Estimated by a model fitted to DFT

According to ML-HSE06, a nearest-neighbor pair of interstitial nitrogen and substitutional lutetium on the hafnium sublattice in monoclinic HfO2 (remark: shallow levels aren't counted) has a transition level above valence band (0/-1) of 2.83 eV.
At the surrogate HSE06 level, the nearest-neighbour configuration of substitutional W on the Al site and substitutional N on the O site in corundum (Al2O3) (remark: shallow levels aren't counted) shows a +1/0 charge-state transition energy above the VBM of 4.31 eV.
According to ML-estimated HSE06, a fluorine atom occupying a silicon site paired with germanium substituting for silicon in 4H-SiC (remark: shallow levels aren't counted) has a location of ε(+2/+1) above the valence band edge of 0.56 eV.